The (100) surface plane of magnesium tetraborate [Cmcm] was studied in ML-r2SCAN+U, where its ESS − EV (filled surface states) equals 1.24 eV. Within ML-r²SCAN, the (110) surface plane of Zn4TeO7 [F-43m] is found to have an ESS − EV (filled surface states) of 0.404 eV. The (01-1) surface plane of Ba2MnO4 [P-1] was studied in ML-r2SCAN+U, where its ESS − EV (filled surface states) equals 0.292 eV. Within ML-r²SCAN, the (302) surface plane of BeAs2 [P4_12_12] is found to have an ESS − EV (filled surface states) of 0.258 eV. The (210) surface plane of ordered K0.75Na0.25Si [Pnma] was studied in ML-r²SCAN, where its ESS − EV (filled surface states) equals 0.153 eV. Within ML-r²SCAN, the (0001) surface plane of lithium nitrate [R-3c] is found to have an ESS − EV (filled surface states) of 0.241 eV. The (010) surface plane of indium antimonate [Cmmm] was studied in ML-r2SCAN+U, where its ESS − EV (filled surface states) equals 0.289 eV. Within ML-r²SCAN, the (001) surface of SiO2 [P41212] is found to have an ESS − EV (filled surface states) of 1.62 eV.